These calculated values have been blurred a little, so none is exact

SiC (P63mc), H(i) in charge state -1, 4H / approximate r2SCAN / kinetic barrier to long-range diffusion (within the (0 0 1) plane): 2.52 eV
HfO2, interstitial Br atoms in the -1 charge state, polar orthorhombic / approximate r2SCAN (remark: In r2SCAN a form with the displaced host atom further from the guest, or the host further rearranged, lies up to 0.3 eV below the lowest compact form) / diffusion barrier (along [0 0 1]): 1.13 eV
GaAs (F-43m), Be migration by the vacancy mechanism, zinc-blende, on Ga's site, paired with a vacancy of Ga, charge -4 / approximate HSE06 (remark: The guest and the vacancy have formal charges of one sign, so they may repel, and be kept together only by the definition) / rate-limiting migration barrier (in all three dimensions): 2 eV
LiTaO3, +3 state of Au(i), rhombohedral / approximate r2SCAN / rate-limiting migration barrier (in all three dimensions): 1.71 eV
HfZrO4, Pd(i), q = +2, ordered ferroelectric / approximate r2SCAN / migration barrier (along [1 0 0]): 1.87 eV
ZnTe, Zr interstitial carrying total charge +1, zinc-blende, unpaired electrons: 3 / approximate r2SCAN (remark: The search reached its limit of time before it had tried every likely hop, so a lower path is likelier than usual; If the spin changes on the way, to 1 unpaired electrons, the barrier in r2SCAN could be as low as 1.38 eV) / activation energy for migration (in all three dimensions): 2.07 eV
rhombohedral YOF, Si(i)^+4 / approximate r2SCAN (remark: In r2SCAN a form with the displaced host atom further from the guest, or the host further rearranged, lies up to 0.3 eV below the lowest compact form; In r2SCAN the search met a form with two or more host atoms on other elements' sites, 2.6 eV under the path's top; The r2SCAN search in 96 sites also met a path whose top is at only about 1.6 eV; The lowest form's or the saddle's largest moves, in the smaller cell and then in HSE06, add up to over 0.8 Å, so HSE06's value is less sure) / migration energy (within the (0 0 1) plane): 2.3 eV
WS2 (P63/mmc), Li_int(+1), bulk 2H / approximate r2SCAN / migration barrier (within the (0 0 1) plane): 0.33 eV
TiO2, interstitial Au atom carrying total charge +1, rutile / approximate r2SCAN / migration energy (along [0 0 1]): 0.37 eV
Ge, interstitially diffusing N in charge state -1, diamond-cubic / approximate HSE06 (remark: At the lowest form or the saddle a carrier is only weakly bound, and spreads over much of the supercell) / migration enthalpy (in all three dimensions): 0.86 eV
ZnSe, interstitial Ge with charge 0, zinc-blende / approximate HSE06 / migration barrier (in all three dimensions): 0.38 eV
Ru (P63/mmc), Nb on Ru moving with a neighbouring V_Ru, hcp / approximate r2SCAN / long-range migration barrier (in all three dimensions): 1.94 eV
Si2N2O, Fe_i carrying total charge +2, orthorhombic, unpaired electrons: 4 / approximate r2SCAN / kinetic barrier to long-range diffusion (along [0 0 1]): 0.67 eV
WSe2 (P63/mmc), +2 state of interstitial Zr, bulk 2H, unpaired electrons: 2 / approximate r2SCAN (remark: r2SCAN's barrier changed by -0.15 eV from the smaller supercell to the larger, so it may not be converged in the cell's size) / energy barrier for diffusion (excluding formation) (within the (0 0 1) plane): 1.03 eV
Al2O3, interstitial Ni with charge +2, θ-phase, unpaired electrons: 2 / approximate HSE06 / rate-limiting migration barrier (along [0 1 0]): 0.96 eV